# Neural-network predictions for known or invented materials (not calculations)

GdRhV2O8 (C2/m) by ML-r2SCAN+U -> bulk modulus B 100 GPa
Sr3Ca7Zn46Ru7 (Fm-3m) by ML-r²SCAN -> formation energy from the elements -0.24 eV per atom
Li<sub>2</sub>Co (#12) by ML-r²SCAN -> electron-phonon resistivity at 300 K 19.5 μΩ-cm
Mg<sub>3</sub>Ge<sub>2</sub> (#70), neutral V<sub>Ge</sub>, Ge-rich conditions by ML-r²SCAN -> E<sub>form</sub> 0.82 eV
MgMoO4 (C2/m), neutral Mg vacancy, Mg-rich by ML-r²SCAN -> E<sub>form</sub> 9.44 eV
VIr<sub>3</sub>/In<sub>2</sub>AsP(001) interface by ML-r2SCAN with HSE06 band edges (remark: this method failed a lab check) -> E<sub>c</sub> − E<sub>F</sub> at the interface 0.06 eV
ScIn<sub>3</sub>/6H-SiC(0001) interface by ML-r2SCAN with HSE06 band edges (remark: this method failed a lab check) -> E<sub>c</sub> − E<sub>F</sub> at the interface 0.97 eV
PbSn<sub>x</sub>Ti<sub>1−x</sub>O<sub>3</sub> (x = 0.5)/KTaO<sub>3</sub> heterojunction (substrate: Ba<sub>0.5</sub>Pb<sub>0.5</sub>Hf<sub>0.5</sub>Ti<sub>0.5</sub>O<sub>3</sub>(001)) by an ML model of a dielectric-dependent hybrid+SOC (remark: this method failed a lab check) -> conduction-band offset (KTaO<sub>3</sub> minus PbSn<sub>0.5</sub>Ti<sub>0.5</sub>O<sub>3</sub>) -0.21 eV
Ag0.5K0.5NbO3/Ca0.5Pb0.5Zr0.5Sn0.5O3 heterojunction, (001) orientation, at the in-plane lattice constant of BiAl0.25Sc0.75O3 by an ML model of a dielectric-dependent hybrid+SOC (remark: this method failed a lab check) -> conduction-band offset (Ca<sub>0.5</sub>Pb<sub>0.5</sub>Zr<sub>0.5</sub>Sn<sub>0.5</sub>O<sub>3</sub> minus K<sub>0.5</sub>Ag<sub>0.5</sub>NbO<sub>3</sub>) 2.35 eV
PuTi10AlN8 (Cmcm) by ML-r²SCAN -> bulk modulus B 213 GPa
TiMnPt2 (P42) by ML-r²SCAN -> bulk modulus B 186 GPa
InSbSeS<sub>2</sub> (#156) by ML-r²SCAN -> hole effective mass m<sub>p</sub>* 0.76 mₑ
Mo<sub>3</sub>GaMn<sub>2</sub>BaPN<sub>6</sub> (#156) by ML-r²SCAN -> estimated E<sub>g</sub> 0.00 eV
LaC<sub>6</sub> (#194), C_La + La_C antisite pair, charge: 0 by ML-r²SCAN -> defect formation energy E<sub>form</sub> of a closely spaced antisite pair 10.15 eV
Pd<sub>8</sub>HfSr (#166) by ML-r2SCAN, from the Fermi surface -> average plasma frequency 3.22 eV
glassy SiO<sub>2</sub>-Ta<sub>2</sub>O<sub>5</sub> (molar ratio 88.9:11.1) by ML-r2SCAN+rVV10 (remark: a learned potential made the glass) -> formation energy relative to the pure elements -2.97 eV per atom
LiAlI4 (I-4), (100) surface by ML-r²SCAN -> ionisation energy 6.94 eV
MgLiRbBr<sub>4</sub> (#11) by ML-r2SCAN+rVV10 -> electron band mass 0.37 mₑ
TaPdCuO<sub>6</sub> (#163) by ML-r²SCAN -> formation energy from the elements -1.40 eV per atom
Ir<sub>9</sub>Ga<sub>2</sub>Nb<sub>3</sub>Hf<sub>6</sub>Li<sub>3</sub> (#156) by ML-r²SCAN -> estimated E<sub>g</sub> 0.00 eV
Ba<sub>6</sub>SbS<sub>4</sub> (#63) by ML-HSE -> estimated E<sub>g</sub> 0.00 eV
TcThBr (#6), (010) surface by ML-r2SCAN+rVV10 -> surface formation energy 0.38 J/m2
AlAs<sub>1−x</sub>Sb<sub>x</sub> (x = 0.3125)/Hg<sub>0.375</sub>Zn<sub>0.1875</sub>Cd<sub>0.3125</sub>Mg<sub>0.125</sub>Se heterojunction (substrate: AlAs(001)) by ML-HSE06+SOC (remark: this method failed a lab check) -> conduction-band offset (Hg<sub>0.375</sub>Zn<sub>0.1875</sub>Cd<sub>0.3125</sub>Mg<sub>0.125</sub>Se minus AlAs<sub>0.6875</sub>Sb<sub>0.3125</sub>) -1.00 eV
MgAg<sub>5</sub>SbO<sub>6</sub> (#163) by ML-r²SCAN -> static dielectric constant 11.9
HfO<sub>2</sub> covered by PtRe by ML-r²SCAN (remark: a learned potential made the glass; this method failed a lab check) -> effective workfunction Φ<sub>eff</sub> 4.62 eV
monolayer PbI2 on Ca2N by ML-r2SCAN+rVV10 with HSE06 band edges (remark: this method failed a lab check) -> E<sub>c</sub> − E<sub>F</sub> at the interface 0.85 eV
Ga<sub>2</sub>Nb<sub>3</sub>Te<sub>5</sub> (#217) by ML-r²SCAN -> formation energy from the elements -0.42 eV per atom
PaCsSb<sub>2</sub> (#164) by ML-HSE -> estimated E<sub>g</sub> 1.23 eV
LaRu<sub>2</sub>/AlP(001) interface by ML-r²SCAN -> interfacial energy -0.95 J/m2
film of GeAsSe(001) on AlF<sub>3</sub>(01-12) by ML-r2SCAN+rVV10 with HSE06 band edges -> valence-band offset (GeAsSe minus AlF<sub>3</sub>) 6.63 eV
VTi<sub>5</sub>Se<sub>10</sub> (#2) by ML-r²SCAN -> estimated E<sub>g</sub> 0.00 eV
TlHf<sub>8</sub>AsN<sub>3</sub>O<sub>3</sub> (#1) by ML-r²SCAN -> bulk modulus B 183 GPa